Surrogate-model predictions

germanium, one Co atom in an interstitial position paired with one Te atom in place of a host Ge atom at nearest-neighbour distance by estimated HSE06 → pair binding energy (Te_Ge(+2) + Co_i(+1) + 2 e⁻ → Te_Ge–Co_i(+1)) -0.12 eV
hexagonal La2O3, single La vacancy and C at an interstitial site on neighbouring sites by estimated HSE06 → pair binding energy at total charge -5 -0.41 eV